Surrogate-model predictions

Crystal	Theory	Remark	Work of separation [J/m^2]
Fm-3m NaCl (110)/Pnma CaTiO3 (100) junction	ML-r2SCAN+rVV10	-	0.86
P6/mmm NbAu2 (10-10)/C2/m Sr2Ru3O10 (10-1) junction	ML-r2SCAN+rVV10	-	5.16
P63/mcm Zr5Al3C (0001)/Pnma PtSi (101) junction	ML-r2SCAN+rVV10	-	3.53
Cmcm TaB (010)/P213 RuGe (100) junction	ML-r2SCAN+rVV10	this method failed a lab check: work of separation	4.57